TiPt9In2 [P4/mmm], (100) surface / an ML model of the study of adsorption in HSE06 (starting from r2SCAN's structures) / adsorption energy of S by HSE06: -2.00 eV
Y<sub>2</sub>CuAl<sub>3</sub>(0001) surface [#156] / an ML model of the study of adsorption in HSE06+D4 (starting from r2SCAN+rVV10's structures) / adsorption energy of H by HSE06+D4: -0.77 eV
Mn3BiSbP3Pd6 [Pmm2], (210) surface / ML-RPBE / adsorption energy of OH by RPBE: -0.18 eV
La<sub>2</sub>Ni<sub>4</sub>ZnP<sub>3</sub>(112) surface [#115] / an ML model of the study of adsorption in HSE06 (starting from r2SCAN+rVV10's structures) / adsorption energy of S by HSE06: -1.90 eV
NiRu<sub>3</sub>(0001) surface [#194] / ML-RPBE / adsorption energy of H by RPBE: -0.49 eV
Sr2MnOS3 [P1], (131) surface / an ML model of the study of adsorption in HSE06+D4 (starting from r2SCAN's structures) / adsorption energy of OH by HSE06+D4: 0.28 eV
La<sub>3</sub>PtSi<sub>3</sub>(110) surface [#44] / ML-RPBE / adsorption energy of O by RPBE: -2.16 eV
ScPt<sub>9</sub>Zn<sub>4</sub>(0001) surface [#194] / an ML model of the study of adsorption in HSE06+D4 (starting from r2SCAN's structures) / adsorption energy of H by HSE06+D4: -0.75 eV